These calculated values have been blurred a little, so none is exact

4H-SiC (space group P63mc), Sc on Si's site next to interstitial O | approximate HSE06 | -1/-3 thermodynamic level (from VBM) 2.42 eV